Task: estimate the ML-r2SCAN+rVV10 result for HfSiS (001) (P4/nmm) on a HfO2 (101) (P4_2/nmc) substrate (remark: this method failed a lab check).
Answer: work of separation 0.6 J/m²

Task: estimate the ML-r2SCAN+rVV10 result for TmTl (111) (Pm-3m) on a BN (0001) (P6_3/mmc) substrate (remark: this method failed a lab check).
Answer: work of separation 0.4 J/m²

Q: What does ML-r2SCAN+rVV10 give for SrNb4O6 (001) (P4/mmm) on a SnO2 (110) (P4_2/mnm) substrate (remark: this method failed a lab check)?
A: The work of separation is 1.7 J/m².

Q: What does ML-r2SCAN+rVV10 give for P63/mmc Re(10-10) on P6/mmm HfB2(10-11) (remark: this method failed a lab check)?
A: The work of separation is 4.6 J/m².

Q: What does ML-r2SCAN+rVV10 give for Mg (10-10) (P6_3/mmc) on a C (0001) (P6_3/mmc) substrate, coincidence cell 2 (remark: this method failed a lab check)?
A: The work of separation is 0.3 J/m².

Task: estimate the ML-r2SCAN+rVV10 result for TbZn (110) (Pm-3m) on a C (111) (Fd-3m) substrate (remark: this method failed a lab check).
Answer: work of separation 4.9 J/m²

Task: estimate the ML-r2SCAN+rVV10 result for CaTa4O11 (11-20) (P6_322) on a Cu2CdSiTe4 (001) (I-42m) substrate (remark: this method failed a lab check).
Answer: work of separation 0.6 J/m²

Task: estimate the ML-r2SCAN+rVV10 result for GaSe (0001) (P6_3/mmc) on a VNi3 (112) (I4/mmm) substrate (remark: this method failed a lab check).
Answer: work of separation 1.1 J/m²

Task: estimate the ML-r2SCAN+rVV10 result for SrZn2P2 (0001) (P-3m1) on a FePt (100) (P4/mmm) substrate (remark: this method failed a lab check).
Answer: work of separation 2.6 J/m²

Task: estimate the ML-r2SCAN+rVV10 result for La2Zr2O7 (110) (Fd-3m) on an AlSb (110) (F-43m) substrate (remark: this method failed a lab check).
Answer: work of separation 0.7 J/m²

Task: estimate the ML-r2SCAN+rVV10 result for NaMgF3 (101) (Pnma) on a MgO (100) (Fm-3m) substrate (remark: this method failed a lab check).
Answer: work of separation 1.2 J/m²

Task: estimate the ML-r2SCAN+rVV10 result for P63/mmc SrAgP(10-14) on P-3m1 MgBr2(0001) (remark: this method failed a lab check).
Answer: work of separation 0.3 J/m²